# Machine-learning estimates for known or invented materials (not simulated directly)

According to ML-HSE06, Ir₂Pd₆Al₆Te in No. 99 has an estimated band gap of 0.00 eV.

At the ML-HSE06 level, Cs₂WI₄Cl₂ in No. 12 shows an estimated band gap of 1.15 eV.

According to ML-HSE06, Cs₂₈HgSn₇P₁₄ in No. 148 has an estimated band gap of 1.10 eV.

At the ML-HSE06 level, MgAl₂Si₂Te₈ in No. 2 shows an estimated band gap of 1.62 eV.

According to ML-HSE06, La₆Ti₁₅B₄Te₁₈O₂₇ in No. 63 has an estimated band gap of 0.69 eV.

At the ML-DD-r²SCANH with spin-orbit coupling level, Cs₂K₂PdRe₂Cl₂ in No. 55 shows an estimated band gap of 1.84 eV.

At the ML-HSE06 level, Cu2O3F in C2 shows an estimated band gap of 0.95 eV.

According to ML-HSE06, GeSbO₃(AsO₄) in No. 41 has an estimated band gap of 4.01 eV.